Crystal & Method & Electron injection barrier [eV] \\
\hline
Ag (001)/K-terminated KMgF$_{3}$ (001) (cubic perovskite structure) stack & ML-r2SCAN+rVV10 with HSE06 band edges & 5.3 \\
Pd (111)/ThO$_{2}$ (111) (fluorite structure) stack & ML-r2SCAN+rVV10 with HSE06 band edges & 3.1 \\
Ir (111)/MgF$_{2}$ (110) (rutile structure) stack & ML-r2SCAN+rVV10 with HSE06 band edges & 3.6 \\
Ta (110)/BN (110) (zinc blende structure) stack & ML-r2SCAN+rVV10 with HSE06 band edges & 3.3 \\
Cu$_{3}$Au (111)/Y$_{2}$O$_{3}$ (110) (bixbyite structure) stack & ML-r2SCAN+rVV10 with HSE06 band edges & 2.6 \\
Zn (0001)/HfO$_{2}$ (001) (baddeleyite structure) stack & ML-r2SCAN+rVV10 with HSE06 band edges & 1.3 \\
CuPd(110) on MgAl2O4(001) (spinel structure) & ML-r2SCAN+rVV10 with HSE06 band edges & 3.6 \\
Mo (110)/CaCO$_{3}$ (10−14) (calcite structure) stack & ML-r2SCAN+rVV10 with HSE06 band edges & 3.0 \\
Ir (001)/SrF$_{2}$ (111) (fluorite structure) stack & ML-r2SCAN+rVV10 with HSE06 band edges & 4.3 \\
Cu (111)/HfGeO$_{4}$ (001) (scheelite structure) stack & ML-r2SCAN+rVV10 with HSE06 band edges & 1.8 \\
In (101)/LaInO$_{3}$ (001) (orthorhombic perovskite structure) stack & ML-r2SCAN+rVV10 with HSE06 band edges & 1.4 \\
Au (111)/Ta$_{2}$O$_{5}$ (111) (B-type pentoxide structure) stack & ML-r2SCAN+rVV10 with HSE06 band edges & 1.6 \\
Cr (110)/NaCl (110) (rock salt structure) stack & ML-r2SCAN+rVV10 with HSE06 band edges & 1.7 \\
Co(0001) on LaAlO3(10−10) (rhombohedral perovskite structure) & ML-r2SCAN+rVV10 with HSE06 band edges & 1.9 \\
Ce (111)/YPO$_{4}$ (100) (zircon structure) stack & ML-r2SCAN+rVV10 with HSE06 band edges & 2.6 \\
Au (111)/BaF$_{2}$ (111) (fluorite structure) stack & ML-r2SCAN+rVV10 with HSE06 band edges & 4.5 \\